Estimates, from a fitted model

# ML-estimated band gap [electronvolts]; ML-estimated thermal conductivity [W/(cm K)]; ML-estimated enthalpy of formation ΔH_f [eV per atom]; ML-estimated dielectric constant
HoZn2VS6: 1.51 0.0122 -1.26 12.2
RbBaPSe4: 2.81 0.0078 -1.23 9.3
CsNdCdSe3 (Cmcm, #63): 2.49 0.0080 -1.56 11.8
AlCrO3: 3.65 0.082 -2.91 12.6
GaN0.98O0.02: 3.30 0.95 -0.75 9.7
Cs3.2Li0.8HgSe4HO0.5 (P21/c, #14): 1.65 0.00345 -0.98 9.4
Sn2SbS1.4Se0.6Cl3: 1.92 0.0062 -0.74 28.4
Ag2Te0.7Se0.3: 0.09 0.00252 -0.12 19.4
NaDy2Cl7: 6.12 0.0090 -2.50 7.8
B0.08In0.92P: 1.36 0.097 -0.29 13.2
MgHo2Se2S2: 2.80 0.0263 -2.05 11.6
Pr1.2Sm0.8O3: 4.37 0.0210 -3.77 24.8
Hg0.98Cd0.02Br2: 3.38 0.0052 -0.60 11.7
TmZn4Ag3Hg2Te9: 0.86 0.0051 -0.47 15.2
Cs3Dy2Br9: 5.07 0.00477 -2.22 7.8
Cs2TeSe2: 1.36 0.0053 -0.97 8.9